# ML estimates for possibly hypothetical materials (not calculations)

When Hf2Ti19Al39 [Pmmm] is calculated with ML-r2SCAN, the E_f is -0.45 eV per atom.
When Ga₄H₃ [C2/m, monoclinic] is calculated with ML-HSE06, the E_f is 0.11 eV per atom.
When NaLiAlF5 [C2/c] is calculated with ML-r2SCAN, the E_f is -3.53 eV per atom.
We ran ML-r2SCAN on Gd₂B₃C₂ [Cmmm, orthorhombic] and found that its E_f is -0.53 eV per atom.
We ran ML-r2SCAN on LaInSn₃Se₅ [R3m, rhombohedral] and found that its E_f is -0.85 eV per atom.
We ran ML-HSE06 on ZnOs₂O₆ [P-31m, trigonal] and found that its E_f is -1.03 eV per atom.
We ran ML-r2SCAN on Mg₂Pt₃Ge₂ [R-3m, rhombohedral] and found that its E_f is -0.64 eV per atom.
We ran ML-r2SCAN on AgMg5Ti12O30 [Cmm2] and found that its E_f is -3.12 eV per atom.
We ran ML-r2SCAN on MgAlVO4 [P4122] and found that its E_f is -3.01 eV per atom.
When V₃Pt [I4/mcm, tetragonal] is calculated with ML-r2SCAN, the E_f is -0.42 eV per atom.
We ran ML-r2SCAN on K₄SrO₃ [Pbca, orthorhombic] and found that its E_f is -1.55 eV per atom.
We ran ML-r2SCAN on Rb₂CsCoH₆ [Fm-3m, cubic] and found that its E_f is -0.27 eV per atom.